Within ML-r²SCAN, BiMgO(AsO4) [P-1, #2] is found to have a predicted bandgap energy of 4.01 eV. The (10-16) surface of KCdZnTe3 [P-3m1] was studied in ML-r2SCAN+rVV10, where its work function equals 4.82 eV. Within ML-r²SCAN, the (01-18) surface of Y2W3Re [R-3m] is found to have a work function of 3.60 eV. LiMgAg3 [C2] was studied in ML-r²SCAN, where its plasma energy ħω_p equals 7.12 eV. Sc5Mn15InGa18Rh3 [P2/m] was studied in ML-r²SCAN, where its modulus of rigidity (G) equals 61 GPa. Within ML-r2SCAN+rVV10 with HSE06 band edges, trigonal Nd2O2S(0001) deposited on rhombohedral ZnPtF6(01-12) (remark: 4f levels left out) is found to have a hole barrier from Nd2O2S into ZnPtF6 of 2.64 eV. The (01-2) surface of B4O3N2 [P-1] was studied in ML-RPBE, where its ΔE_Cl (RPBE) equals 0.60 eV. Within ML-r2SCAN+U, a (11-1)-oriented surface of ZnFeF5 [C2/c, #15] is found to have an IP of 8.76 eV. Within ML-r2SCAN and r2SCAN+rVV10, Ag2CdSnS3Se [Cm, #8] is found to have an ε(0) of 10.3. Within ML-r2SCAN+rVV10, amorphous titanium aluminum silicon oxide (Al/(Ti+Al+Si) = 0.21, Si/(Ti+Al+Si) = 0.11) (remark: a learned potential made the glass) is found to have a density ρ of 3.57 g/cm^3. Interstitial Cu in CuScO2 [P63/mmc] was studied in ML-r2SCAN with HSE06 band edges (remark: further charges may be stable), where its (1+/0) defect level above the top of the valence band equals 2.70 eV. Fm-3m TbAs(100) on P-31m CaSb2O6(10-11), fit 3 was studied in ML-r2SCAN+rVV10 (remark: this method failed a lab check), where its W_sep equals 1.27 J/m². Within ML-r2SCAN+rVV10, C17H19NO2 [P21] is found to have a me* of 6.9 m₀. Within ML-r2SCAN+rVV10, a (10-2)-oriented surface of Y3ThAlGe4 [Pm, #6] is found to have a work function of 3.63 eV. double-layer Ca2CuO2I2 was studied in ML-r2SCAN+rVV10 (remark: this method failed a lab check), where its work of separation W_sep equals 0.254 J/m². Within ML-r²SCAN, C16H13NO5 [P-1, #2] (at 300 K) is found to have an isotopically pure κph of 1.57 W m⁻¹ K⁻¹.